Ga16Hf5Y15 in No. 123
functional: ML-r2SCAN meta-GGA
absorption cross section per particle volume (C_abs/V) for a small sphere immersed in water, 700 to 1350 nm: 4.3 μm²/μm³

IrMoSc2 in No. 123
functional: ML-r2SCAN meta-GGA
absorption cross section per particle volume (C_abs/V) for a small sphere immersed in water, 700 to 1350 nm: 4.5 μm²/μm³

Au4Ge4IrLa3Sb in No. 38
functional: ML-r2SCAN meta-GGA
absorption cross section per particle volume (C_abs/V) for a small sphere immersed in water, 700 to 1350 nm: 6.0 μm²/μm³

Ti6MgSn in P-31m
functional: ML-r2SCAN meta-GGA
absorption cross section per particle volume (C_abs/V) for a small sphere immersed in water, 700 to 1350 nm: 4.5 μm²/μm³

Ba3RhZn8 in No. 160
functional: ML-r2SCAN meta-GGA
absorption cross section per particle volume (C_abs/V) for a small sphere immersed in water, 700 to 1350 nm: 5.0 μm²/μm³

B2GaSc in No. 62
functional: ML-r2SCAN meta-GGA
absorption cross section per particle volume (C_abs/V) for a small sphere immersed in water, 700 to 1350 nm: 5.5 μm²/μm³

Au4Ca2LaSr in No. 166
functional: ML-r2SCAN meta-GGA
absorption cross section per particle volume (C_abs/V) for a small sphere immersed in water, 700 to 1350 nm: 6.1 μm²/μm³

Sr4PdPt in P4/mmm
functional: ML-r2SCAN meta-GGA
absorption cross section per particle volume (C_abs/V) for a small sphere immersed in water, 700 to 1350 nm: 5.0 μm²/μm³

BaFe4Ga6 in No. 187
functional: ML-r2SCAN meta-GGA
absorption cross section per particle volume (C_abs/V) for a small sphere immersed in water, 700 to 1350 nm: 4.3 μm²/μm³

Fe3Pd2Se12Si in No. 15
functional: ML-r2SCAN meta-GGA
absorption cross section per particle volume (C_abs/V) for a small sphere immersed in water, 700 to 1350 nm: 5.0 μm²/μm³

Ag2In3Mg3Pd in No. 189
functional: ML-r2SCAN meta-GGA
absorption cross section per particle volume (C_abs/V) for a small sphere immersed in water, 700 to 1350 nm: 3.3 μm²/μm³

Ba2SrAg3 in P4/mmm
functional: ML-r2SCAN meta-GGA
absorption cross section per particle volume (C_abs/V) for a small sphere immersed in water, 700 to 1350 nm: 17 μm²/μm³

PaAlFeCo2Bi3 in P312
functional: ML-r2SCAN meta-GGA
absorption cross section per particle volume (C_abs/V) for a small sphere immersed in water, 700 to 1350 nm: 3.7 μm²/μm³

DyCu2P2 in P-3m1
functional: ML-r2SCAN+rVV10
absorption cross section per particle volume (C_abs/V) for a small sphere immersed in water, 700 to 1350 nm: 14 μm²/μm³

Ga4Pd3Sr2Zn in No. 115
functional: ML-r2SCAN meta-GGA
absorption cross section per particle volume (C_abs/V) for a small sphere immersed in water, 700 to 1350 nm: 4.1 μm²/μm³

Al14Cu6ThV in No. 71
functional: ML-r2SCAN meta-GGA
absorption cross section per particle volume (C_abs/V) for a small sphere immersed in water, 700 to 1350 nm: 3.5 μm²/μm³

CaO6Ra2Tc in No. 225
functional: ML-r2SCAN meta-GGA
absorption cross section per particle volume (C_abs/V) for a small sphere immersed in water, 700 to 1350 nm: 1.1 μm²/μm³

CuHfSc in No. 129
functional: ML-r2SCAN meta-GGA
absorption cross section per particle volume (C_abs/V) for a small sphere immersed in water, 700 to 1350 nm: 5.6 μm²/μm³

MgHf2WC4 in R3m
functional: ML-r2SCAN meta-GGA
absorption cross section per particle volume (C_abs/V) for a small sphere immersed in water, 700 to 1350 nm: 5.3 μm²/μm³

CoMo in No. 65
functional: ML-r2SCAN meta-GGA
absorption cross section per particle volume (C_abs/V) for a small sphere immersed in water, 700 to 1350 nm: 3.0 μm²/μm³

AuCSc3 in No. 74
functional: ML-r2SCAN meta-GGA
absorption cross section per particle volume (C_abs/V) for a small sphere immersed in water, 700 to 1350 nm: 7.1 μm²/μm³

Ag3B7Ru in No. 20
functional: ML-r2SCAN meta-GGA
absorption cross section per particle volume (C_abs/V) for a small sphere immersed in water, 700 to 1350 nm: 4.2 μm²/μm³

HfRu4SiZn2 in No. 11
functional: ML-r2SCAN meta-GGA
absorption cross section per particle volume (C_abs/V) for a small sphere immersed in water, 700 to 1350 nm: 6.2 μm²/μm³

Co4Mg2Zn3 in No. 12
functional: ML-r2SCAN meta-GGA
absorption cross section per particle volume (C_abs/V) for a small sphere immersed in water, 700 to 1350 nm: 5.2 μm²/μm³